Within ML-r²SCAN+rVV10 with HSE06 band edges, Cu(111) on LaInO3(100) (orthorhombic perovskite structure) is found to have an electron barrier of 1.6 eV.
Within ML-r²SCAN with HSE06's shift, amorphous Al16.7Hf12.4La4.4Nb2.9O63.6 (remark: a learned potential made the glass; this method failed a lab check) is found to have a predicted Tauc gap of 4.6 eV.
Within ML-RPBE, the (001) surface plane of tetragonal O2Ru3 (I4/mmm, #139) is found to have an adsorption energy of H by RPBE of -0.3 eV.
trigonal CrO6TbTe (P-31c, #163) was studied in ML-HSE (remark: 4f levels left out), where its predicted band gap equals 4.5 eV.
I on Te's site in GeTe (R3m) was studied in ML-HSE (remark: further charges may be stable), where its transition level above valence band (+1/0) equals 0.7 eV.
a K(110) (Im-3m) contact to Bi2Te2Se(0001) (R-3m) was studied in ML-r²SCAN+rVV10 with HSE06 band edges (remark: this method failed a lab check), where its electron barrier equals -1.0 eV.
Within ML-r²SCAN with HSE06 band edges, ErAu on AlN(0001) (remark: this method failed a lab check; 4f levels left out) is found to have an electron barrier of 2.7 eV.
Within ML-r²SCAN, monoclinic AgO3Pu (P21/m, #11) (remark: without LO-TO splitting) is found to have a highest zone-center phonon of 652 cm-1.
NbCr2 on InAlAs2(001) was studied in ML-r²SCAN with HSE06 band edges (remark: this method failed a lab check), where its electron barrier equals 0.6 eV.
The (100) surface of In2TeS2 (I41md) was studied in ML-r²SCAN, where its surface energy equals 0.5 J/m2.
Within ML-r²SCAN, cubic AgSe2 (Pa-3, #205) is found to have a shear modulus of 18 GPa.
cubic Mg2NNi6 (Fm-3m, #225) was studied in ML-r²SCAN, where its predicted band gap equals 0.0 eV.
amorphous Sn19.5In10.5Al6.1O63.9 was studied in ML-r²SCAN (remark: a learned potential made the glass), where its static dielectric constant equals 14.
Within ML-r²SCAN+rVV10, K4Ag2InAlAs4 (I222) is found to have a formation energy of -0.5 eV/atom.
tetragonal Ag8Al7InS16 (I-4, #82) was studied in ML-r²SCAN, where its predicted band gap equals 2.1 eV.
Within ML-r²SCAN, amorphous Au86Si11La3 oxynitride with 73% N (remark: a learned potential made the glass) is found to have a static dielectric constant of 17.